# Properties predicted by machine learning for known or invented materials

| Formula | Space group | Functional | CB spin-splitting coefficient α [eV Å] |
|---|---|---|---|
| C₈H₁₀BrN₃O₂ | P-1, #2 | ML-r²SCAN+SOC | 0.000 |
| SrCu₂P₄O₁₄ | P-1, #2 | ML-r²SCAN+SOC | 0.000 |
| CsSeOF3 | P42/n | ML-r²SCAN+SOC | 0.000 |
| BaRa3Sr4O8 | Fmm2 | ML-r²SCAN+SOC | 0.081 |
| KNaB₂H₈ | R-3m, #166 | ML-r²SCAN+SOC | 0.000 |
| Zr₂La₂O₅Se₂ | P-1, #2 | ML-r²SCAN+SOC | 0.000 |
| InPtO3 | P-31m | ML-r²SCAN+SOC | 0.000 |
| Dy₃₁SbO₄₈ | R3, #146 | ML-r²SCAN+SOC | 0.079 |